Estimates from a network trained on simulations for real and hypothetical materials.

Formula	Functional	Mass density ρ_m [g/cm^3]
amorphous (SiO2)0.802(La2O3)0.108(Y2O3)0.09	an ML model of a learned potential	3.46
amorphous Ca64Si31Y5 oxide	an ML model of a learned potential	3.34
amorphous Si36Se64	an ML model of a learned potential	3.00
non-crystalline Si₀.₈₇Ti₀.₁₃Ox	an ML model of a learned potential	2.26